Neural-network predictions for known or invented materials

When Cl6 Cr1 Na1 Rb2 in No. 12 is calculated with ML-r2SCAN+U+rVV10 shifted to the HSE06 gap, the direct optical absorption coefficient α at λ = 589 nm is 0 per μm.